Wherever a method is named below, the value is a machine-learned estimate of what it would give, not a calculation or measurement. Some random noise has been added.

The binding energy (energy cost of separating the pair) for neutral pair from neutral constituents obtained with ML-predicted HSE06 hybrid DFT for H on N's site next to interstitial W in wurtzite GaN (P63mc) is 3.92 eV.
For the pair binding energy for neutral pair from neutral constituents (positive means attraction) of a gold interstitial adjacent to hydrogen on the oxygen site in rutile tin dioxide, ML-predicted HSE06 hybrid DFT yields 2.0 eV.
Within ML-predicted HSE06 hybrid DFT, the complex binding energy (neutral defects, > 0 is attractive) for a zirconium–vacancy defect pair (Zr_{Cd}–V_{Te}) in zinc-blende CdTe comes to 0.3 eV.
Turning to the vacancy-Sb pair (V_Si–Sb_Si) in zircon-type ZrSiO4, the ML-predicted HSE06 hybrid DFT binding energy E_b for neutral defects (energy cost of separating the pair) amounts to about 4.6 eV.
With the ML-predicted HSE06 hybrid DFT functional, the binding energy of the complex (neutral pair from neutral constituents, positive if bound) for a defect pair of S in an interstitial position and Ti in an interstitial position (S(i)–Ti(i)) in B3 AlAs works out to about 1.9 eV.
Estimated binding energy (positive if they attract) (between neutral defects) for P on Ga's site next to Sr on Ga's site in InGaZnO4 (P2/m, an ordered alloy) (ML-predicted HSE06 hybrid DFT): 4.0 eV.
The predicted binding energy Eb (positive = bound) for neutral pair from neutral constituents for an Al–N defect pair (Al_i–N_i) in cubic yttrium sesquioxide, using ML-predicted HSE06 hybrid DFT, is about 5.6 eV.
For the Fe–Mo complex (Fe(i)–Mo(Hf)) in ferroelectric orthorhombic hafnium oxide, the pairing energy (neutral defects, positive means attraction) at the ML-predicted HSE06 hybrid DFT level of theory is about 5.0 eV.
We consider Be on Ti's site next to Se on O's site in tetragonal SrTiO3 (I4/mcm), for which the ML-predicted HSE06 hybrid DFT binding energy (neutral pair from neutral constituents, energy cost of separating the pair) is 1.4 eV.
